Values estimated by a neural network for materials that may not exist (not calculations):

Pt(001) on Al-ended Ti3AlC2(0001) (312 MAX structure); ML-r²SCAN+rVV10 (remark: this method failed a lab check); interfacial cleavage energy 5.21 J/m²
Cu(111)/rock salt-structured KBr(001); ML-r²SCAN+rVV10 (remark: this method failed a lab check); interfacial cleavage energy 0.42 J/m²
Bi(0001)/FeB-structured TiSi(001); ML-r²SCAN+rVV10 (remark: this method failed a lab check); interfacial cleavage energy 0.89 J/m²
Re(0001) on YB2(10−11) (aluminium diboride structure); ML-r²SCAN+rVV10 (remark: this method failed a lab check); interfacial cleavage energy 3.53 J/m²
Co(0001)/CrB-structured TaB(111); ML-r²SCAN+rVV10 (remark: this method failed a lab check); interfacial cleavage energy 4.67 J/m²
Pt(001) on KMgF3(110) (cubic perovskite structure); ML-r²SCAN+rVV10 (remark: this method failed a lab check); interfacial cleavage energy 0.60 J/m²
Be(0001)/Si-terminated caesium chloride-structured RuSi(111); ML-r²SCAN+rVV10 (remark: this method failed a lab check); interfacial cleavage energy 2.67 J/m²
Fe(110)/C-terminated ζ-Fe2N-structured W2C(110); ML-r²SCAN+rVV10 (remark: this method failed a lab check); interfacial cleavage energy 3.91 J/m²
Ti(0001)/anti-CdI2-structured Ta2C(01−11); ML-r²SCAN+rVV10 (remark: this method failed a lab check); interfacial cleavage energy 4.61 J/m²
Ni(111)/molybdenum disilicide-structured WSi2(110); ML-r²SCAN+rVV10 (remark: this method failed a lab check); interfacial cleavage energy 4.63 J/m²
Ag(111)/CuAl2-structured Ni2B(101); ML-r²SCAN+rVV10 (remark: this method failed a lab check); interfacial cleavage energy 2.76 J/m²
Tl(0001)/γ-LiAlO2-structured LiAlO2(100); ML-r²SCAN+rVV10 (remark: this method failed a lab check); interfacial cleavage energy 0.35 J/m²
RuAl(110) on Pt-ended PtCoO2(0001) (delafossite structure); ML-r²SCAN+rVV10 (remark: this method failed a lab check); interfacial cleavage energy 5.61 J/m²
Cr(110)/C40-structured NbSi2(0001); ML-r²SCAN+rVV10 (remark: this method failed a lab check); interfacial cleavage energy 4.43 J/m²
W(110)/rutile-structured IrO2(101); ML-r²SCAN+rVV10 (remark: this method failed a lab check); interfacial cleavage energy 4.66 J/m²
Pd(111)/GeO2(100) (rutile type); ML-r²SCAN+rVV10 (remark: this method failed a lab check); interfacial cleavage energy 0.70 J/m²
Pd(111)/rock salt-structured NbN(001); ML-r²SCAN+rVV10 (remark: this method failed a lab check); interfacial cleavage energy 3.08 J/m²
Pd(111)/rock salt-structured TiN(110); ML-r²SCAN+rVV10 (remark: this method failed a lab check); interfacial cleavage energy 3.60 J/m²
Mo(110)/scheelite-structured CaWO4(001); ML-r²SCAN+rVV10 (remark: this method failed a lab check); interfacial cleavage energy 1.47 J/m²
Nb(110)/CuAl2-structured Ni2B(101); ML-r²SCAN+rVV10 (remark: this method failed a lab check); interfacial cleavage energy 4.87 J/m²
Al(001)/shcherbinaite-structured V2O5(001); ML-r²SCAN+rVV10 (remark: this method failed a lab check); interfacial cleavage energy 2.35 J/m²
Re(0001)/monoclinic tungsten trioxide-structured WO3(001); ML-r²SCAN+rVV10 (remark: this method failed a lab check); interfacial cleavage energy 1.21 J/m²
Cr(110)/CuAl2-structured Mo2B(101); ML-r²SCAN+rVV10 (remark: this method failed a lab check); interfacial cleavage energy 4.58 J/m²
Pt3Sn(111)/rock salt-structured HfC(110); ML-r²SCAN+rVV10 (remark: this method failed a lab check); interfacial cleavage energy 4.04 J/m²
NiAl(110)/ζ-Fe2N-structured W2C(101); ML-r²SCAN+rVV10 (remark: this method failed a lab check); interfacial cleavage energy 3.40 J/m²
Pt(001)/MoSi-terminated W5Si3-structured Mo5Si3(110); ML-r²SCAN+rVV10 (remark: this method failed a lab check); interfacial cleavage energy 5.18 J/m²
Pt3Sn(111)/rock salt-structured NaCl(110); ML-r²SCAN+rVV10 (remark: this method failed a lab check); interfacial cleavage energy 0.53 J/m²
Pb(001)/fluorite-structured ThO2(111); ML-r²SCAN+rVV10 (remark: this method failed a lab check); interfacial cleavage energy 0.41 J/m²
Ni(001)/orthorhombic perovskite-structured CaTiO3(100); ML-r²SCAN+rVV10 (remark: this method failed a lab check); interfacial cleavage energy 1.55 J/m²
Ga(010) on MgB2(10−11) (aluminium diboride structure); ML-r²SCAN+rVV10 (remark: this method failed a lab check); interfacial cleavage energy 2.11 J/m²
Ag(001)/berlinite-structured GaPO4(01−12); ML-r²SCAN+rVV10 (remark: this method failed a lab check); interfacial cleavage energy 0.72 J/m²
RuAl(110)/rock salt-structured SrO(110); ML-r²SCAN+rVV10 (remark: this method failed a lab check); interfacial cleavage energy 1.54 J/m²